Estimated by a model fitted to DFT

According to surrogate HSE06, Hf on Ga's site next to interstitial Li in zinc-blende GaP [F-43m] has a binding energy (positive if they attract) (Hf_Ga(+1) + Li_i(+1) + 2 e⁻ → Hf_Ga–Li_i(0)) of -0.05 eV.
At the surrogate HSE06 level, a complex of the La-on-Al substitution and one Zr atom in place of a host Al atom at nearest-neighbour separation in wurtzite AlN shows an energy lowering upon pairing, La_Al(0) + Zr_Al(0) → La_Al–Zr_Al(0) of 0.29 eV.
At the ML-HSE06 level, the 1NN complex of In on the Ga sublattice with the Sn-on-Ga substitution in wurtzite GaN [P63mc] shows a neutral complex dissociation energy of -0.02 eV.
According to ML-estimated HSE06, a complex of the P_Mg substitutional defect and the Sn_Mg substitutional defect at nearest-neighbour separation in rock-salt MgO has a fixed-charge binding energy for P_Mg(+3) + Sn_Mg(+2) → P_Mg–Sn_Mg(+5) of -1.92 eV.
According to estimated HSE06, one Cr atom in an interstitial position and a single Cd atom replacing Al side by side in alpha-Al2O3 [R-3c] has a binding energy of the +3 complex of 0.8 eV.
At the ML-HSE06 level, a complex of an O vacancy and an extra, interstitial Be atom in rutile TiO2 shows a binding energy (positive if they attract) (v_O(+1) + Be_i(+1) → v_O–Be_i(+2)) of 0.24 eV.
At the estimated HSE06 level, S at a site normally held by Ge and one K atom in place of a host Ge atom side by side in germanium shows a binding energy (positive if they attract) (K_Ge(-1) + S_Ge(0) → K_Ge–S_Ge(-1)) of 2.51 eV.
According to ML-predicted HSE06, a complex of lithium in place of one gallium atom and tantalum at a gallium site in In0.5Ga0.5As, with In and Ga in alternate (001) planes (the real alloy is mostly random) has a binding energy with the Fermi level at mid-gap of 1.11 eV.
At the ML-HSE06 level, the Te_C substitutional defect with one Cu atom in an interstitial position as its nearest neighbour in diamond shows an energy released by the reaction Te_C(0) + Cu_i(-1) → Te_C–Cu_i(-1) of 1.67 eV.
At the surrogate HSE06 level, the C_O-C_Zr pair in monoclinic ZrO2 shows a fixed-charge binding energy (q = -2) of 2.47 eV.
According to ML-HSE06, an interstitial Zn atom adjacent to the Li_i defect in wurtzite ZnO [P63mc] has a pair binding energy for a Fermi level at mid-gap of -0.82 eV.
At the ML-estimated HSE06 level, an interstitial Li atom paired with substitutional Mg on the Hf site at nearest-neighbour distance in HfZrO4 [Pc] (an ordered alloy) shows a binding energy (positive if they attract) (Mg_Hf(0) + Li_i(+1) → Mg_Hf–Li_i(+1)) of 0.7 eV.
According to ML-predicted HSE06, Be at a Hf site paired with a Cu_i interstitial in polar orthorhombic HfO2 has a fixed-charge binding energy for Be_Hf(+1) + Cu_i(+2) → Be_Hf–Cu_i(+3) of 1.26 eV.
According to ML-predicted HSE06, the Ga monovacancy paired with one K atom in place of a host Ga atom at nearest-neighbour distance in zinc-blende GaAs [F-43m] has a binding energy of the complex formed via K_Ga(0) + v_Ga(0) → K_Ga–v_Ga(0) of 1.76 eV.
According to ML-HSE06, the Re_In-Zr_In pair in zinc-blende InP [F-43m] has a binding energy, neutral complex from neutral partners of 0.09 eV.
At the surrogate HSE06 level, the nearest-neighbour configuration of Be substituting for Si and an extra Li atom between lattice sites in α-quartz SiO2 shows a binding energy for E_F pinned at mid-gap of 3.12 eV.